# Approximate values from a learned model for known or invented materials (not first-principles results)

ML-r²SCAN+rVV10 run on P42/mnm RuO2(101) on Pm-3m BaSnO3(110) (remark: this method failed a lab check) finished: work of separation = 1.90 J/m²
ML-r²SCAN+rVV10 run on tetragonal RbN3 (112)/tetragonal TaNi2 (112) stack (remark: this method failed a lab check) finished: work of separation = 1.60 J/m²
ML-r²SCAN+rVV10 run on P-3m1 CaO2H2(0001) on Fm-3m SrBr2(110) (remark: this method failed a lab check) finished: work of separation = 0.38 J/m²
ML-r²SCAN+rVV10 run on cubic AlSb (110)/hexagonal Cd (0001) stack, lattice match 2 (remark: this method failed a lab check) finished: work of separation = 0.73 J/m²
ML-r²SCAN+rVV10 run on orthorhombic CrB4 (001)/hexagonal La (0001) stack (remark: this method failed a lab check) finished: work of separation = 3.55 J/m²
ML-r²SCAN+rVV10 run on cubic GaP (100)/cubic Mg2Ge (111) stack (remark: this method failed a lab check) finished: work of separation = 1.16 J/m²
ML-r²SCAN+rVV10 run on cubic NaCl (100)/hexagonal CdSe (0001)A stack (remark: this method failed a lab check) finished: work of separation = 0.30 J/m²
ML-r²SCAN+rVV10 run on tetragonal SrO2 (001)/hexagonal NbSi2 (10-11) stack (remark: this method failed a lab check) finished: work of separation = 3.88 J/m²
ML-r²SCAN+rVV10 run on R-3m Sr3P2O8(0001) on Pa-3 PtAs2(110) (remark: this method failed a lab check) finished: work of separation = 0.35 J/m²
ML-r²SCAN+rVV10 run on tetragonal Ba2ZrO4 (110)/tetragonal OsAl2 (101) stack (remark: this method failed a lab check) finished: work of separation = 1.82 J/m²
ML-r²SCAN+rVV10 run on orthorhombic Ca3SiO (100)/orthorhombic Sr2Nb2O7 (010) stack (remark: this method failed a lab check) finished: work of separation = 1.12 J/m²
ML-r²SCAN+rVV10 run on hexagonal Tm (10-10)/rhombohedral RbDyS2 (10-14) stack (remark: this method failed a lab check) finished: work of separation = 0.99 J/m²